Formula, Space group, Case, Theory, Result
Ge₂As₂S₅, P3̄m1, -, ML-r2SCAN+rVV10 shifted to the HSE06 gap, n_∞ 4.71
Ni₉V₂O₁₂, C2/m, for T = 300 K, ML-r2SCAN+U, C_V/V 3.39 MJ/(m³ K)
Fr₇Ag₅O₆, Amm2, -, ML-r2SCAN+rVV10, electron effective mass for density of states calculations 0.75 mₑ
La₂SnRh₃P₄, P4̄m2, -, ML-r²SCAN, DOS(E_F) 0.334 per eV per atom
Ba₂TlGaO₅, P3m1, -, ML-r2SCAN + SOC, band gap E_g including spin-orbit coupling (r2SCAN) 1.12 eV
Hf2AgZn3, R-3m, -, ML-r²SCAN, N(E_F) 0.579 per eV per atom
cesium auride (110) with a sodium chloride (100) overlayer, -, -, ML-r2SCAN+rVV10, shortest nearest-neighbor distance across the interface 3.14 Å
BaLaB₃O₇, Cmm2, -, ML-HSE06, electronic polarizability 13.6 Å³ per formula unit
Ca7La7Zn15CuPt7, Amm2, -, ML-r²SCAN, unscreened Drude plasma energy 3.00 eV
CaCuZr, P4/nmm, -, ML-r²SCAN, transverse wave speed c_T 2.44 km/s
Zr7H12O10SMn, Cc, -, ML-r2SCAN+rVV10 shifted to the HSE06 gap, constringence 16.8
Pb₅GeTi₄O₁₅, Cmm2, -, ML-r²SCAN, "maximum e_31,f of a clamped film 2.72 C m⁻²"